Estimates, from a fitted model

For each compound: ML-estimated average volume per atom [Å³]; ML-estimated formation enthalpy per atom [eV atom⁻¹]
Br2 Cs4 O16 U5, 21 -3.04
Au3 Pu1, 19.6 -0.54
Ag1 As2 U1, 20 -0.63
Ga2 P2 Pu1 (No. 59), 21 -0.83
K2ThF6, 15.7 -3.86
UZnRh, 18.4 -0.49
Sc2U3Ag3P3S21, 23 -0.97
Cl3 Ga1 H4 N2 Th4, 17.8 -1.56